A machine-learned model estimated all of the following values to approximate the stated functional; they are not calculations or measurements. Some random noise has been added.

Using estimated r²SCAN, we find that the relaxed separation energy per unit area for β-gallia-type Ga₂O₃(010) coated with Cu(111), with oxygen at 13.1 atoms per nm² at the boundary (remark: not checked against measurements) is about 0.8 J/m².
The estimated r²SCAN+rVV10 relaxed work of separation for TiAl(101) bonded to polar orthorhombic hafnia-type HfO₂(210) with 7.0 atoms of magnesium per square nanometre in between (remark: this method failed a lab check: a work of adhesion's change between two substrates) is about 1.80 J/m².
Our estimated r²SCAN estimate of the work of adhesion (energy per area to part the interface into relaxed surfaces, leaving the impurity where the energy is lower) for the Nb(110)-on-Ti-terminated Ti₂AlN(0001) interface carrying chlorine at an areal density of 3.9 nm^-2 (remark: not checked against measurements) is about 1.83 J/m².
For the work of separation (relaxed separated slabs minus the joined interface, per unit area, with the impurity on its preferred side) for the Pt(001)/ZnO(10-10) boundary decorated with carbon at an areal density of 7.2 nm^-2 (remark: not checked against measurements), the estimated r²SCAN value is 1.13 J/m².
With estimated r²SCAN+rVV10, the work of separation after relaxation for the interface between Al(111) and MgB-terminated MgB₂(10-14) containing hydrogen at a coverage of 0.69 ML (remark: this method has passed no lab check, and failed one on pairs that react) is 1.2 J/m².
When Pb(111) on NbB(010) with 1.1e15 zirconium atoms per square centimetre between them (remark: not checked against measurements) is treated with estimated r²SCAN, the relaxed adhesion energy (work per area to split the interface, minimized over which surface keeps the impurity) is 2.6 J/m².
With the estimated r²SCAN functional, the interfacial work of separation (both surfaces relaxed, impurity retained by the one that binds it more strongly) for Co(0001) on SrO-terminated SrTiO₃(001) with 5.3 atoms of boron per square nanometre between them (remark: not checked against measurements) works out to 2.7 J/m².
Here the relaxed separation energy per unit area for the Sn(100)/W-terminated W₂B(001) interface with 1.20 ML of sulfur (remark: this method has passed no lab check, and failed one on pairs that react) is given by estimated r²SCAN+rVV10 as 0.7 J/m².
The relaxed separation work (lower of the values for leaving the impurity on the film or on the substrate) that estimated r²SCAN+rVV10 assigns to Ir(111) on rutile-type TiO₂(101) with zirconium at 0.53 monolayer coverage between them (remark: this method failed a lab check: a work of adhesion's change between two substrates) is 3.43 J/m².
